Approximate values from a learned model

When RbPdBF6 in P1 is calculated with ML-r²SCAN, the static permittivity is 5.00.
When LuMgAgS3 in R3m is calculated with ML-HSEsol, the static permittivity is 11.9.
When MoCoO5P in P21/c is calculated with ML-r2SCAN+U and HSE06, the static permittivity is 8.8.
When Al6Ca2O11 in I4/mmm is calculated with ML-r²SCAN, the static permittivity is 11.7.
When CaSb2O4 in R-3 is calculated with ML-r2SCAN and r2SCAN+rVV10, the static permittivity is 9.0.
When BeZnTe2 in I-42d is calculated with ML-HSEsol, the static permittivity is 9.0.
When InSrCsS3 in Cmcm is calculated with ML-r2SCAN and HSE06, the static permittivity is 9.4.
When SmLiGeO4 in Pbcn is calculated with ML-r²SCAN, the static permittivity is 11.3.